ML-r²SCAN+rVV10 predicts that a (11-20)-oriented surface of AgAl3Sr2 (R-3m) has a workfunction of 3.44 eV.
ML-HSE06 predicts that a neutral S vacancy in KCoTiS3 (P21/m) (S-rich) has an E_form of 2.99 eV.
ML-HSE06 predicts that the hydrogen vacancy in AcH6NaRu (P3m1) (remark: further charges may be stable) has a (0/1+) thermodynamic transition level above the valence band edge of 2.30 eV.
ML-r²SCAN+rVV10 gives amorphous As47Ga15Se38 (remark: a learned potential made the glass) a formation energy per atom of -0.17 eV/atom.
ML-r2SCAN gives Y3Al2SiBi3S14 (P-1) a heat of formation of -1.27 eV/atom.
ML-r²SCAN+rVV10 with HSE06 band edges gives tetragonal InGaSb2(112) [zincblende (110)] deposited on cubic C(100) a VBM of the film relative to the substrate of 0.73 eV.
ML-r2SCAN predicts that RaHfO3 (P-1) (remark: without LO-TO splitting) has a highest Γ-point phonon frequency of 767 cm-1.
ML-HSE06+SOC predicts that the interface of Ga0.4375In0.5625Sb with In0.625Al0.375As0.75Sb0.25 (substrate: In0.875Ga0.125As(001)) (remark: this method failed a lab check) has a VBM of the first layer relative to the second layer of 0.80 eV.
ML-HSE06 predicts that lithium on the magnesium site in chalcopyrite MgP2Sn (remark: further charges may be stable) has a (1-/0) thermodynamic transition level above the valence band edge of 0.14 eV.
ML-LAK gives Be3N3Y (P63/mmc) a predicted Eg of 2.30 eV.
ML-r2SCAN gives ordered Mg0.75Zn0.25S (P-43m) (T/K = 300) a phonon thermal conductivity of the isotopically pure crystal of 19.1 W/m-K.
ML-r²SCAN with HSE06 band edges predicts that manganese on the yttrium site in PS2SeY3 (C2/m) (remark: further charges may be stable) has a (0/1+) thermodynamic transition level above the valence band edge of 0.36 eV.
ML-r²SCAN+rVV10 predicts that SnSi15S32 (I-4) has an average linear thermal expansion coefficient at 300 K of 10.8 ppm/K.
ML-r2SCAN gives RhCuCH2 (P63/mmc) a bulk resistivity at room temperature of 16.6 μΩ cm.
ML-r²SCAN+rVV10 gives a-Sr0.48B0.22Ti0.18Si0.12Ox (remark: a learned potential made the glass) a formation energy per atom of -3.17 eV/atom.
ML-r²SCAN with HSE06's shift gives a-TiSiOx (Ti:Si = 57:43) (remark: a learned potential made the glass; this method failed a lab check) a predicted Tauc gap of 4.41 eV.
ML-r2SCAN gives Ba9V4Zn6Zr2 (P-3m1) a shear modulus G of 10.0 GPa.
ML-r²SCAN with HSE06 band edges gives carbon on the selenium site in Cu2GeS2Se2Zn (Pmn21) (growth conditions giving the lowest defect formation energy) (remark: further charges may be stable) a defect formation energy at mid-gap of 3.45 eV.
ML-r2SCAN predicts that LaPd5 on an InGaAs2(110) substrate has an interfacial energy of -0.16 J/m².
ML-r2SCAN gives Ga in Cu at 450 K a GB segregation free energy of -0.23 eV.
ML-r²SCAN with HSE06 band edges gives RhSb on a Si(001) substrate, with segregated Sb (remark: this method failed a lab check) an n-type Schottky barrier height of 0.49 eV.
ML-HSEsol gives AuIn3Li2Mn3Pt2 (I-4m2) a predicted Eg of 0.00 eV.
ML-HSE06 predicts that NaO3Ti3V (Cccm) has a predicted Eg of 0.00 eV.
an ML model of the study of adsorption in HSE06 (starting from r²SCAN's structures) predicts that a (001)-oriented surface of Co5Ni (Cmmm) has an E_ads(S) from HSE06 of -2.22 eV.
ML-r²SCAN+rVV10 with HSE06 band edges predicts that cubic LaPd3(111)/monoclinic BiVO4(010) (remark: this method failed a lab check) has an n-type Schottky barrier height of 0.32 eV.
ML-r2SCAN gives ordered W0.5Mo0.5SeS (P-6m2) a bulk modulus of 45.1 GPa.
ML-r²SCAN+rVV10 gives tetragonal RuO2(100) on top of cubic KZnF3(110) (remark: this method failed a lab check) a work of separation of 1.46 J/m².
ML-r2SCAN gives CO2Sc3 (Immm) a bulk resistivity at room temperature of 13.1 μΩ cm.
ML-r2SCAN gives a (0001)-oriented surface of AuCoP2 (P-3m1) a surface energy of 0.85 J/m².
ML-r²SCAN+rVV10 with HSE06 band edges gives a Ni(001)/bismite-type Bi2O3(010) stack an n-type Schottky barrier height of 1.26 eV.
ML-r²SCAN+rVV10 gives the neutral iodine vacancy in CeI8La6 (R-3) (iodine chemical potential at its upper limit) an E_form of 3.39 eV.
ML-r2SCAN gives the (011) surface of Sb2OsSi2 (Pbcm) a surface energy of 1.05 J/m².